Approximate values: calculated results with some random noise added.

Using approximate HSE06 + spin-orbit coupling, we find that the band offset CBM(Al0.25Ga0.75P) − CBM(GaP0.8125Sb0.1875) for GaP0.8125Sb0.1875/Al0.25Ga0.75P on Al0.25Ga0.75P(110) is about -0.17 eV.
In the case of Si_Ge at the GaAs/Ge(110) heterointerface (1.46·10¹⁴ at./cm²), the segregation energy from bulk Ge from approximate DFT-r2SCAN is -0.07 eV.
For reference, the approximate DFT-HSE06 Eb (positive = bound) for Fermi level at the conduction band minimum for N on C's site next to Ti on Si's site in 4H-SiC (P63mc) is 1.37 eV.
The approximate DFT-r2SCAN upper-bound migration barrier for 3D percolation for Si-vacancy-assisted migration of Si-site Bi in 4H-silicon carbide (-2 charge state, unpaired electrons: 1) is 4.9 eV.
Note on As(i) migration in β-gallium(III) oxide (+3 charge state): migration energy along [0 1 0] with approximate DFT-r2SCAN is 0.34 eV.
